crystal, space group, case, theory, remark, result
non-crystalline Hf0.61P0.28Si0.11Ox, -, -, ML-r2SCAN with HSE06's shift, a learned potential made the glass; this method failed a lab check, estimated Tauc-plot optical bandgap 6.0 eV
trigonal PuMnTlCl6, No. 163, (2-1-12) face, ML-r2SCAN+U+rVV10, -, E_vac − E_VBM 6.1 eV
"Pb0.5Ba0.5HfO3–LaSc0.75Al0.25O3 heterointerface, strained to SrTiO3 (001)", -, -, an ML model of a dielectric-dependent hybrid with spin–orbit coupling, this method failed a lab check, VBM of Ba0.5Pb0.5HfO3 relative to LaAl0.25Sc0.75O3 0.5 eV
GaS monolayer contacted by VS2, -, -, ML-r2SCAN+rVV10 with HSE06 band edges, this method failed a lab check, φ_Bn 2.0 eV
"non-crystalline Ge–As–S (32 at.% Ge, 32 at.% As and 36 at.% S)", -, -, ML-r2SCAN+D3, a learned potential made the glass, estimated band gap E_g excluding band-tail states 1.5 eV
monoclinic Y3LaTe6, No. 11, "(30-1) face, from the bulk band edges", ML-HSE, -, E_vac − E_VBM 5.6 eV
"Cu3Sn(100) on a GaAs(111)B substrate, lattice match 2", -, -, ML-r2SCAN+rVV10, this method failed a lab check, work of interfacial separation 1.4 J m-2
amorphous Ge38Ta10Se52, -, -, ML-r2SCAN+rVV10, a learned potential made the glass, formation energy per atom (E_form) -0.3 eV/atom
TiWSi4, P4/mmm, -, ML-r²SCAN, -, ħω_p 3.6 eV
GaN with an a-Ge0.5Si0.5O1.22N0.52 overlayer, -, -, ML-r2SCAN with hybrid band edges, a learned potential made the glass; this method failed a lab check, "conduction band offset (CBO, barrier for electrons) 1.8 eV"
tetragonal GaMg2AlS4, No. 121, "aluminum-on-magnesium antisite, in the growth regime where the defect forms most readily", ML-r2SCAN with HSE06 band edges, further charges may be stable, formation energy with the Fermi level at midgap 0.2 eV
film of Fe on N-terminated diamond(001), -, -, ML-r²SCAN, -, energy per unit interface area 4.9 J m-2
tetragonal InAlTi12Hf2, No. 113, (101) face, ML-r²SCAN, -, E_vac − E_F 3.7 eV
monoclinic WMgY2O6, No. 14, -, ML-r2SCAN+U and HSE06, -, static k value 18
GaAs/In0.0625Al0.9375As0.75P0.25 on Al0.1875Ga0.8125P(001), -, -, ML-HSE06 with spin–orbit coupling, this method failed a lab check, CBM of In0.0625Al0.9375As0.75P0.25 relative to GaAs -0.5 eV
tetragonal Np3Th2S, No. 99, -, ML-r²SCAN, -, modulus of elasticity in shear 41 GPa